Q: What does ML-r2SCAN+rVV10 give for P-4m2 CdZnTe2(100) [zincblende (110)] on P-4m2 Si3Ge(110) [diamond structure (100)]?
A: The interface dipole potential is -0.23 eV.

Task: estimate the ML-r2SCAN+rVV10 result for an Ag(110) [Fm3̄m]/Ga₂O₃(011̄2) [R3̄c] junction.
Answer: interface dipole potential -0.44 eV

Q: What does ML-r2SCAN+rVV10 give for a Pt₂Si(112) [I4/mmm]/MgSiAs₂(100) [I4̄2d] junction?
A: The interface dipole potential is 0.61 eV.

Q: What does ML-r2SCAN+rVV10 give for P63/m Ca5P3O12F(0001) on P-3m1 Li2CeP2(0001)?
A: The interface dipole potential is -0.11 eV.

Q: What does ML-r2SCAN+rVV10 give for a HfSiO₄(101) [I4₁/amd]/Bi₂GeO₅(110) [Cmc2₁] junction, fit 2?
A: The interface dipole potential is 0.61 eV.

Task: estimate the ML-r2SCAN+rVV10 result for a Pd(100) [Fm3̄m]/SrY₂O₄(001) [Pnma] junction.
Answer: interface dipole potential 1.49 eV

Task: estimate the ML-r2SCAN+rVV10 result for a NiGe(001) [Pnma]/Ba₂PbO₄(110) [I4/mmm] junction.
Answer: interface dipole potential 0.46 eV

Task: estimate the ML-r2SCAN+rVV10 result for C2/c BiO2(11-1) on P63/mmc BN(0001).
Answer: interface dipole potential 0.08 eV

Task: estimate the ML-r2SCAN+rVV10 result for a Fe₄N(100) [Pm3̄m]/PbI₂(0001) [P6₃mc] [4H polytype] junction.
Answer: interface dipole potential -0.09 eV

Q: What does ML-r2SCAN+rVV10 give for Fm-3m GeTe(110) on Fm-3m BaS(100)?
A: The interface dipole potential is 1.46 eV.

Task: estimate the ML-r2SCAN+rVV10 result for a MoP(0001) [P6̄m2]/MoSe₂(0001) [P6₃/mmc] junction.
Answer: interface dipole potential -0.31 eV

Q: What does ML-r2SCAN+rVV10 give for Fm-3m TiN(100) on P213 FeSi(110)?
A: The interface dipole potential is -2.48 eV.

Q: What does ML-r2SCAN+rVV10 give for a LaTaO₄(001) [P2₁/c]/SrMg₂As₂(0001) [P3̄m1] junction?
A: The interface dipole potential is -0.67 eV.

Task: estimate the ML-r2SCAN+rVV10 result for P6222 NbSi2(0001) on R-3 CaSnO3(0001).
Answer: interface dipole potential 3.40 eV

Q: What does ML-r2SCAN+rVV10 give for a Cu₂SiSe₃(010) [Cc]/SiO₂(101̄0) [P3₂21] junction?
A: The interface dipole potential is -1.25 eV.

Task: estimate the ML-r2SCAN+rVV10 result for P6/mmm ScB2(10-11) on Fm-3m RbI(110), fit 3.
Answer: interface dipole potential 1.14 eV